Neural-network predictions (not first-principles results).

1. KSi2BiPSe5 (R3): ML-r2SCAN+rVV10 CBM effective mass 1.17 mₑ
2. BaGe4O9 (P321), at 300 K: ML-r2SCAN+U lattice contribution to thermal conductivity in the isotopically pure limit 3.4 W m-1 K-1
3. ZrHfO4(010) surface (C2/m), from the bulk band edges: ML-r2SCAN+U ionization potential (IP) 6.94 eV
4. CoFe3Si4(321) surface (Im-3m): ML-DFT (r2SCAN) specific surface energy 1.68 J/m2
5. Cs2GdBiN2O7 (P63cm): ML-r2SCANh ε(0) 10.8
6. CeNi9Sn2 (P4/mbm): ML-DFT (r2SCAN) predicted band gap 0.00 eV
7. Y2Co2O7 (Fd-3m), at 300 kelvin: ML-r2SCAN+U lattice contribution to thermal conductivity in the isotopically pure limit 8.3 W m-1 K-1
8. Hf5Fe (C2/m): ML-DFT-PBEsol compression modulus 121 GPa
9. AgZn2ScTe4 (I-42m): ML-r2SCAN+rVV10 (remark: without LO-TO splitting) ω_max(Γ) 239 cm-1
10. melt-quenched amorphous silicon scandium strontium oxide (Si0.45Sc0.41Sr0.14O1.655): ML-DFT (r2SCAN) (remark: a learned potential made the glass) formation energy per atom (ΔEf) -3.31 eV atom⁻¹
11. Sc2(SO4)3(0001) surface (R-3c): ML-DFT (r2SCAN) ionization potential (IP) 7.64 eV
12. Sr3SiGeO7 (I4mm): ML-DD-r2SCANH with spin-orbit coupling predicted band gap 5.11 eV